Neural-network predictions for real and hypothetical materials:

| formula | space group | method | permittivity at 633 nm (ε1) |
|---|---|---|---|
| V2Hg3Te9Au | Im-3m | ML-r2SCAN | 6.8 |
| Ru2ScSi | P4/mmm | ML-r2SCAN | 11.6 |
| LaNi2Fe10 | Fmmm | ML-r2SCAN | -3.2 |
| Au2Co3Ga10Y7 | I4/mcm | ML-r2SCAN | 2.1 |
| Y4NSeO2 | P2/m | ML-r2SCAN | -6.0 |
| Pt2Ni2Fe | P4/m | ML-r2SCAN | -10.4 |
| Sn2Pt8S | Immm | ML-r2SCAN | -2.7 |
| Ag2La | P6/mmm | ML-r2SCAN | -11.7 |